Calculated results with some random noise added

approximate HSE06 run on wurtzite GaN in P63mc, one Ge atom in place of a host Ga atom and Sn on the Ga sublattice on neighbouring sites finished: binding energy (positive if they attract) (Fermi level at mid-gap) = 0.01 eV
approximate HSE06 run on monoclinic ZrO2, N substituting for O paired with a Sc_Zr substitution (remark: the host may rearrange around N_O–Sc_Zr(+3)) finished: fixed-charge binding energy (q = +3) = 1.23 eV
approximate HSE06 run on germanium, As_Ge-S_Ge pair finished: binding energy (positive if they attract) (Fermi level at the valence band's top) = -0.19 eV
approximate HSE06 run on diamond cubic Si in Fd-3m, O_i defect and an interstitial H atom side by side finished: energy released by the reaction H_i(-1) + O_i(0) → H_i–O_i(-1) = 0.85 eV
approximate HSE06 run on theta-Al2O3 in C2/m, first-neighbour pair formed by substitutional N on the O site and a vacancy left by a missing O atom finished: binding energy evaluated at the conduction band's bottom = -0.06 eV
approximate HSE06 run on Hf0.5Zr0.5O2 in hafnia's polar orthorhombic form, with Hf and Zr in alternate (001) planes, first-neighbour pair formed by the Y-on-Zr substitution and N substituting for O finished: binding energy (attraction positive) for N_O(+4) + Y_Zr(-1) → N_O–Y_Zr(+3) = 0.83 eV
approximate HSE06 run on β-Si3N4, Ge replacing a Si atom paired with a Si_N substitution (remark: some electrons of Ge_Si–Si_N(-3) may be the host's own; Ge_Si–Si_N can rearrange into a lower defect) finished: binding energy (attraction positive) for Ge_Si(-2) + Si_N(-1) → Ge_Si–Si_N(-3) = 1.33 eV
approximate HSE06 run on monoclinic HfO2 in P21/c, substitutional Si on the Hf site immediately neighbouring one Ti atom in place of a host Hf atom finished: defect-pair binding energy for Si_Hf(+1) + Ti_Hf(0) → Si_Hf–Ti_Hf(+1) = 0.23 eV
approximate HSE06 run on β-Ga2O3, substitutional Al on the Ga site directly beside Zr occupying one Ga site finished: binding energy at E_F = the conduction band's bottom = 0.06 eV
approximate HSE06 run on 4H-SiC, Sc at a site normally held by Si next to the Al_Si substitutional defect finished: reaction energy gain for Al_Si(-1) + Sc_Si(0) → Al_Si–Sc_Si(-1) = 0.44 eV
approximate HSE06 run on α-quartz SiO2, nearest-neighbour pair of the Si monovacancy and C on the Si sublattice (remark: the host may rearrange around C_Si–v_Si(-1); C_Si–v_Si can rearrange into a lower defect) finished: complex binding energy, C_Si(0) + v_Si(-1) → C_Si–v_Si(-1) = 0.97 eV
approximate HSE06 run on orthorhombic Si2N2O, H interstitial next to an extra, interstitial H atom finished: stabilization energy of the pair in H_i(-1) + H_i(+1) → H_i–H_i(0) = 3.16 eV
approximate HSE06 run on wurtzite ZnO, copper in place of one zinc atom paired with a lithium interstitial finished: binding energy (attraction positive) for Cu_Zn(0) + Li_i(+1) → Cu_Zn–Li_i(+1) = 0.3 eV
approximate HSE06 run on zinc-blende GaP in F-43m, substitutional Zn on the Ga site adjacent to S substituting for P finished: binding energy (positive if they attract) (Fermi level at mid-gap) = 1.05 eV
approximate HSE06 run on cubic GaSb, 1NN complex of Te at a site normally held by Sb with a single Be atom replacing Ga finished: binding energy (Fermi level at the valence band's top) = 0.46 eV
approximate HSE06 run on SiGe, ordered as zinc blende (the real alloy is random), Si vacancy next to a Si vacancy (remark: v_Si–v_Si(-2) can rearrange into a lower defect; v_Si–v_Si can rearrange into a lower defect) finished: stabilization energy of the pair in v_Si(-1) + v_Si(-1) → v_Si–v_Si(-2) = 0.91 eV